Machine-learning estimates, not calculations

With surrogate r²SCAN+rVV10, we obtain for the Li(110)–Si2N2O(110) interface (remark: this method failed its lab check) an ideal work of separation of 2.36 J/m^2. With surrogate r²SCAN+rVV10, we obtain for a Cu6Sn5(100)/Cd(10-11) stack an ideal work of separation of 1.53 J/m^2. Calculations on I41/amd ThCl4(101) on P63mc CdS(11-20) with surrogate r²SCAN+rVV10 yield an ideal work of separation of 0.23 J/m^2. With surrogate r²SCAN+rVV10, we obtain for P63/mmc Ti3AlC2(0001) on P63/mmc Zn(0001) an ideal work of separation of 3.16 J/m^2. Calculations on the Pt3Sn(111)–WC-terminated W2C(110) interface with surrogate r²SCAN+rVV10 (remark: this method has passed no lab check, and failed one on pairs that react) yield an ideal work of separation of 3.73 J/m^2. Calculations on a trigonal GeO2(10-10)/AlF3(10-11) stack with surrogate r²SCAN+rVV10 yield an ideal work of separation of 1.88 J/m^2. With surrogate r²SCAN+rVV10, we obtain for a NiS(10-11)/Tm2O2S(0001) stack (remark: this method failed a lab check: work of separation) an ideal work of separation of 0.79 J/m^2. With surrogate r²SCAN+rVV10, we obtain for Pd(111) on LaB6(111) (calcium hexaboride structure) (remark: this method has passed no lab check, and failed one on pairs that react) an ideal work of separation of 2.96 J/m^2.